Estimates, from a fitted model

Columns: ML-estimated elastic modulus [GPa]; ML-estimated bulk modulus [gigapascals]; ML-estimated thermal conductivity [W/(m K)]; ML-estimated enthalpy of formation [eV per atom]
Pt11Ge8 141 184 9.9 -0.45
Fe2.52Mn0.48Si0.75Sb0.25 208 153 6.5 -0.24
Hf0.78Nb0.22B2 542 260 84 -1.03
Ti0.63Zr0.37N 425 269 48.2 -1.84
TiMnSeS6 45.4 30.6 1.97 -0.78
Zr3Hg3N 156 134 4.15 -0.77
Y6MgGa5.95Al1.05Fe2Ge4 131 85 3.89 -0.68
SrFe2Si2 141 80 4.68 -0.37
Na0.6Li0.4CoO2 224 155 8.6 -1.67
V0.27Pt0.73 315 250 28.7 -0.30
CrFeRh 226 185 18.6 -0.11
HgC5H4N10 21.8 19.7 2.35 0.27
DyBe12 274 117 51 -0.19
Er4NbGe4RuO18 160 153 2.24 -2.75
KAl2Mo8C16 266 199 18.0 -0.04
MnV2O 206 169 18.5 -1.16
monoclinic Ca13In14 (C2/m, #12) 48.7 36.1 37.3 -0.55
Yb0.95Ga0.05S 104 70 2.61 -2.33
Yb2Si2Te7 36.4 30.8 0.80 -0.76
Hf0.21Ta0.79C0.94 500 318 38.9 -0.85
Sr8Ga24.42Ge21.58 77 60 7.2 -0.32
Ca0.91Sr0.09Co1.88As2 110 65 14.4 -0.64
Al2Si0.9Ge0.1O5 256 165 8.0 -3.33
VTl3 53 49.8 6.3 0.19